Properties predicted by machine learning for real and hypothetical materials.

Calculations on Sc3AlC3 in Pmma with ML-r2SCAN+rVV10 yield a maximum ρλ over the transport axes of 36.0 ×10⁻¹⁶ Ω m².
With ML-r2SCAN, we obtain for orthorhombic NbFeCoPd in Pmmm, #47 a maximum ρλ over the transport axes of 20.0 ×10⁻¹⁶ Ω m².
With ML-r2SCAN, we obtain for Ti3AuRh2Zn2Al in Amm2 a maximum ρλ over the transport axes of 40.3 ×10⁻¹⁶ Ω m².
Calculations on tetragonal UMnPt6 in P4/mmm, #123 with ML-r2SCAN yield a maximum ρλ over the transport axes of 17.0 ×10⁻¹⁶ Ω m².
Calculations on CaLa3Al2 in Pmc21 with ML-r2SCAN yield a maximum ρλ over the transport axes of 40.3 ×10⁻¹⁶ Ω m².
Calculations on orthorhombic TaV2B6 in Immm, #71 with ML-r2SCAN yield a maximum ρλ over the transport axes of 10.3 ×10⁻¹⁶ Ω m².
With ML-r2SCAN, we obtain for orthorhombic Mg8Zr3Ti2Au10 in Ima2, #46 a maximum ρλ over the transport axes of 38.0 ×10⁻¹⁶ Ω m².
With ML-r2SCAN, we obtain for Ti3Al in P63/mmc a maximum ρλ over the transport axes of 36.0 ×10⁻¹⁶ Ω m².
Calculations on CrZrNiSi in Pmmm with ML-r2SCAN yield a maximum ρλ over the transport axes of 35.5 ×10⁻¹⁶ Ω m².
Calculations on orthorhombic LaFe4Si2 in Pnnm, #58 with ML-r2SCAN yield a maximum ρλ over the transport axes of 28.9 ×10⁻¹⁶ Ω m².
Calculations on orthorhombic AlIn6CoCu12Pt6 in Immm, #71 with ML-r2SCAN yield a maximum ρλ over the transport axes of 19.4 ×10⁻¹⁶ Ω m².
With ML-r2SCAN, we obtain for Dy2Y4GaSi2Ge8 in R3m a maximum ρλ over the transport axes of 58 ×10⁻¹⁶ Ω m².